- ML gallium selenide in contact with hafnium(10-10): ML-r²SCAN+rVV10 unrelaxed work of adhesion 5.00 J/m²
- monolayer BiOBr on Au(100): ML-r²SCAN+rVV10 unrelaxed work of adhesion 0.41 J/m²
- ML MoSSe (Se side down) in contact with titanium disulfide: ML-r²SCAN+rVV10 unrelaxed work of adhesion 0.30 J/m²
- ML bismuth selenide in contact with silver(110): ML-r²SCAN+rVV10 unrelaxed work of adhesion 0.84 J/m²
- ML lead iodide in contact with zirconium carbide (100): ML-r²SCAN+rVV10 unrelaxed work of adhesion 0.30 J/m²
- ML germanium selenide in contact with yttrium(10-10): ML-r²SCAN+rVV10 unrelaxed work of adhesion 4.75 J/m²
- ML WSSe (S side down) in contact with zirconium carbide (100): ML-r²SCAN+rVV10 unrelaxed work of adhesion 0.54 J/m²
- ML zirconium disulfide in contact with zirconium nitride (100): ML-r²SCAN+rVV10 unrelaxed work of adhesion 1.95 J/m²
- ML platinum ditelluride in contact with nickel disilicide (111): ML-r²SCAN+rVV10 unrelaxed work of adhesion 0.76 J/m²
- monolayer α-In2Se3 (tetrahedral In down) on Al(110): ML-r²SCAN+rVV10 unrelaxed work of adhesion 0.71 J/m²
- ML phosphorene in contact with yttrium(0001): ML-r²SCAN+rVV10 unrelaxed work of adhesion 3.87 J/m²
- ML titanium trisulfide in contact with zirconium nitride (100): ML-r²SCAN+rVV10 unrelaxed work of adhesion 2.78 J/m²
- monolayer SnS2 on HfN(100): ML-r²SCAN+rVV10 unrelaxed work of adhesion 3.77 J/m²
- monolayer GaSe on TaC(100): ML-r²SCAN+rVV10 unrelaxed work of adhesion 0.61 J/m²
- ML MoSi2N4 in contact with Td-MoTe2: ML-r²SCAN+rVV10 unrelaxed work of adhesion 0.27 J/m²
- monolayer ZrNCl on PdTe2: ML-r²SCAN+rVV10 unrelaxed work of adhesion 0.20 J/m²
- monolayer WSe2 on TiN(110): ML-r²SCAN+rVV10 unrelaxed work of adhesion 1.03 J/m²
- ML tungsten disulfide in contact with osmium(0001): ML-r²SCAN+rVV10 unrelaxed work of adhesion 1.35 J/m²
- ML phosphorene in contact with cobalt(0001): ML-r²SCAN+rVV10 unrelaxed work of adhesion 3.27 J/m²
- ML hafnium diselenide in contact with nickel ditelluride: ML-r²SCAN+rVV10 unrelaxed work of adhesion 0.28 J/m²
- monolayer MoSSe (Se side down) on TiN(110): ML-r²SCAN+rVV10 unrelaxed work of adhesion 1.11 J/m²
- monolayer ZrSe2 on Cu(111): ML-r²SCAN+rVV10 unrelaxed work of adhesion 1.04 J/m²
- ML molybdenum ditelluride in contact with nickel(100): ML-r²SCAN+rVV10 unrelaxed work of adhesion 1.54 J/m²
- ML h-BN in contact with vanadium diselenide: ML-r²SCAN+rVV10 unrelaxed work of adhesion 0.28 J/m²